Rough figures, taken from calculations and perturbed at random.

In this work, the upper bound on the migration barrier (in all three dimensions) for Sn(i) diffusion in polar orthorhombic HfO2 (neutral) at the approximate r2SCAN meta-GGA level is about 2.3 eV.
The approximate HSE06 hybrid DFT prediction for the binding energy (positive if they attract) (Zn_Cu(0) + H_i(0) → Zn_Cu–H_i(0)) of a complex of Zn on the Cu site and H at an interstitial site in cuprite (Cu2O) is about 1.14 eV.
Next is P replacing Ge or Si at the interface between Ge and the Si(001) substrate (0.84×10¹⁴ per cm²), where approximate r2SCAN meta-GGA puts the segregation energy (from the interior of Si) at about -0.03 eV.
The approximate r2SCAN meta-GGA prediction for the activation energy of diffusion of migration of the Mn(Al)–v(Al) pair in fcc Al is about 2.2 eV.
What does approximate r2SCAN (VASP, relaxed) give for the shift of the electron barrier of substitutional Sb on Si site 1 (2 Ge and 2 Si neighbours) in plane 2 of the a-Ti0.50(Si,Ge)0.50/Si0.5Ge0.5 contact (wide sample 7)? -0.1 eV.
The approximate PBE0 prediction for the transition level above valence band (+4/+2) of a complex of N on the O site and a missing O atom in cubic O3Y2 is 1.6 eV.
With the approximate r2SCAN (VASP, unrelaxed, k points: 4) functional, the segregation energy from the bulk for Al for Si in plane 5 (site 1, with 1 Ge and 3 Si as neighbours) at a contact of amorphous Ti0.33(Si,Ge)0.67 on Si0.5Ge0.5, sample 4 works out to -0.4 eV.
For a system consisting of a complex of N on the O site and a missing O atom in anatase O2Ti (I4_1/amd) (remark: N_O–v_O(+1) is lower with its parts further apart; a level of N_O–v_O may be missing), the approximate r2SCAN meta-GGA lowest energy found relative to the nearest pair (charge +1, 4.51 Å apart) is 0.35 eV.
